Values estimated by a neural network for possibly hypothetical materials (not calculations):

ML-r2SCAN meta-GGA predicts that CaRh3Te6 (space group P-31m) has a rigidity modulus of 20.9 GPa.
ML-r2SCAN meta-GGA predicts that NiIrFeGe (space group F-43m, cubic) has a predicted band gap Eg of 0.00 eV.
ML-r2SCAN+rVV10 gives the (312) facet of Cs3GeTe3 (space group C2/c, monoclinic) an E_vac − E_VBM of 3.46 eV.
ML-r2SCAN+rVV10 gives AlTl3BiAtCl10 (space group P-1, triclinic) an effective mass of electrons of 1.49 mₑ.
ML-r2SCAN meta-GGA gives Zr4Ru5In (space group P4/mmm, tetragonal) a room-temperature resistivity of 8.3 μΩ-cm.
ML-r2SCAN+U gives NdCuO3 (space group Pnma, orthorhombic) a direction-averaged coefficient of linear thermal expansion (CLTE) at room temperature of 8.3 ppm/K.
ML-r2SCAN with hybrid band edges predicts that La0.6Zr0.4O1.7 deposited on GaN (remark: a learned potential made the glass; this method failed a lab check) has a conduction band offset (barrier for electrons) of 1.72 eV.
ML-r2SCAN meta-GGA gives a neutral N vacancy (V(N)) in Ba3PtN (space group Pm-3m, cubic) (N-rich) an energy of formation of 1.15 eV.
ML-r2SCAN meta-GGA gives HfNb(PO4)3 (space group R3c, rhombohedral) (at 300 K) a lattice contribution to thermal conductivity in the isotopically pure limit of 1.17 W/m·K.
ML-r2SCAN+U gives Sr2CeZr5TiO9 (space group P21/c, monoclinic) a predicted band gap Eg of 0.00 eV.
ML-r2SCAN meta-GGA gives Hf3Ru deposited on Al2O3, with 7 O/nm² at the interface (remark: a learned potential made the glass) a work of separation W_sep without relaxation of 2.94 J m-2.
ML-r2SCAN+rVV10 gives P4132 Nb3Al2C(110) on P63/mmc ScAl3C3(0001) (remark: this method failed a lab check) an ideal work of separation of 2.97 J m-2.